Estimates, from a fitted model

# ML-estimated Debye temperature [K]; ML-estimated volume per atom [Å³]; ML-estimated bulk modulus K [GPa]; ML-estimated formation enthalpy [eV/atom]
Ni2Ta2O7: 465, 10.80, 190, -2.42
Gd0.098Pr0.882Sb0.81Te1.21 (P4/nmm, tetragonal): 213, 29.9, 60, -1.34
YNiB2: 590, 11.87, 160, -0.62
TcI4: 113, 36.9, 14, -0.24
Ce3Zn4Pt3: 187, 20.6, 90, -0.83
Ba2Pd2Co(SeO)2: 209, 18.80, 71, -1.49
Ca3Co(InN)3: 327, 18.18, 79, -0.63
La0.5Rh1.5Ag5Zr5 (Pmmm, orthorhombic): 228, 19.58, 110, -0.32
ordered Al0.625Ga0.375 (I4/mcm, tetragonal): 348, 17.42, 72, -0.03
GdAlIn5: 195, 24.3, 56, -0.32
FeCuVB: 524, 10.35, 200, -0.28
Nb2InCo: 328, 16.71, 170, -0.15
Re0.4I0.6: 123, 30.5, 22, -0.12
TiCdNi2Sb2: 299, 18.49, 100, -0.46
Nd2Zr1.8S0.2O7: 499, 13.65, 170, -3.73
Gd7Ti6Cu11: 242, 18.60, 80, -0.17
Ba2CuMoO6: 360, 13.32, 110, -2.43
TlSn2: 119, 27.9, 41, -0.01
Er3Si7Sb3: 318, 21.7, 80, -0.47
Ba0.42Ni4Sb7.8Sn4.2: 269, 23.2, 79, -0.26
Cr2Si: 678, 12.05, 170, -0.28
Hf3Al0.5Ga0.5: 261, 20.4, 120, -0.32
CeMn2Hg6Te10: 141, 30.9, 38, -0.45
NbAg2Ge: 239, 16.71, 130, -0.08